Output of a DFT surrogate for known or invented materials (not simulated directly).

Within ML-r2SCAN+rVV10, Fd-3m Si(111) on P-4m2 InGaAs2(100) [zincblende (110)] is found to have a dipole potential step across the interface of 0.29 eV.

F-43m VFeSb(110) on R-3m SrZrN2(10-14) was studied in ML-r2SCAN+rVV10, where its dipole potential step across the interface equals 2.05 eV.

Within ML-r2SCAN+rVV10, a film of Sr2Sn(100) (Pnma) on GaAs(100) (F-43m) is found to have a dipole potential step across the interface of -2.37 eV.

Within ML-r2SCAN+rVV10, a film of Pd(110) (Fm-3m) on LaSF(001) (P4/nmm) is found to have a dipole potential step across the interface of 0.13 eV.